# Machine-learning estimates for real and hypothetical materials (not calculations)

[ML-r2SCAN+rVV10] film of Cs2TeCl6(100) on Pt3Si(11-1): shortest distance across = 2.3 Å
[ML-r2SCAN+rVV10] film of PtCoO2(0001) on t-HfO2(100): shortest distance across = 2.0 Å